Neural-network predictions for possibly hypothetical materials (not simulated directly)

ML-r²SCAN+rVV10 gives YIn2AlSe6 (#179) a predicted bandgap of 1.63 eV.

ML-DFT (r2SCAN) gives La2Zn2S5 (#62) an ε_∞ of 7.11.

ML-r²SCAN+rVV10 with HSE06 band edges predicts that Nb(110) on Y2O3(110) (bixbyite structure) has a barrier height Φ_Bn of 1.54 eV.

ML-DFT (r2SCAN) predicts that a (0 1 1) slab of Ba3Pt4In4 (#71) has a surface energy γ of 0.69 J/m^2.

ML-DFT (r2SCAN) predicts that the MgAg/4H-SiC(000-1) contact has an energy per unit interface area of 1.84 J/m^2.

ML-DFT (r2SCAN) predicts that amorphous SiO2/HfO2 with a mixed-oxide dipole layer (50% Ba, 50% Pm) (remark: a learned potential made the glass; this method failed a lab check; the HfO2 is largely crystalline) has a Vth change of -1.023 V.

ML-DFT (r2SCAN) gives Al17Fe6B4MoPd8 (#221) a shear modulus μ of 87 GPa.

ML-DFT (r2SCAN) predicts that Au5In2 (#4) has an electron-phonon resistivity at 300 K of 18.5 μΩ cm.

ML-hybrid DFT (HSE06) gives MnVZnIn2F10 (#2) a predicted bandgap of 2.65 eV.

ML-DFT (r2SCAN) predicts that Cs2Na4Sb6O18·6H2O (P-1) has a shear modulus μ of 18.9 GPa.

ML-DFT (r2SCAN) predicts that a (0 0 1) slab of HfSnO4 (#88) (from the bulk band edges) has an E_vac − E_VBM of 7.92 eV.

ML-DFT (r2SCAN) predicts that the Co/AlN(0001) contact has an energy per unit interface area of 3.34 J/m^2.

an ML model of a dielectric-dependent hybrid with spin–orbit coupling gives β-Al1.25Ga0.75O3/β-In0.25Ga1.75O3, strained to β-Al1.5Ga0.5O3 (−201) (remark: this method failed a lab check) a VBO (β-Al1.25Ga0.75O3 − β-In0.25Ga1.75O3) of -0.50 eV.

ML-r²SCAN+rVV10 gives two-layer TaMnTe3 (remark: this method failed a lab check) an interlayer separation energy of 0.327 J/m^2.

ML-DFT (r2SCAN) predicts that melt-quenched amorphous S70Ge14Te12Sb4 (remark: a learned potential made the glass) has a total dielectric constant (electronic + ionic) of 8.6.

ML-r²SCAN+rVV10 gives Rb2MnScS4 (#161) a ΔE_f of -1.55 eV per atom.

ML-hybrid DFT (HSE06) gives a (0001) slab of LiTl2PO4 (#167) (from the bulk band edges) an E_vac − E_VBM of 5.53 eV.

ML-DFT (r2SCAN) gives the interface between PdPb and amorphous SiO2 (remark: a learned potential made the glass) an ideal work of separation with unrelaxed surfaces of 0.04 J/m^2.

ML-r²SCAN+rVV10 with HSE06 band edges predicts that the NaF(100)/CdO(100) interface has a VBO (NaF − CdO) of -3.42 eV.

ML-r²SCAN+rVV10 gives La4Te2H7C2SN3 (#2) a valence-band hole effective mass of 1.36 m_e.

ML-r²SCAN+rVV10 predicts that CsCuZrTe3 (#160) has a ΔE_f of -0.96 eV per atom.

ML-PBE0 gives EuI2F4 (#70) (remark: without LO-TO splitting) an ω_max(Γ) of 392 cm^-1.

ML-r²SCAN+U+rVV10 predicts that Cu(HSeO4)2 (#14) has a B_0 of 32.3 GPa.

an ML model of a learned potential predicts that melt-quenched amorphous Ge37Te23As18S13Sb9 has a volumetric mass density of 4.94 g/cm³.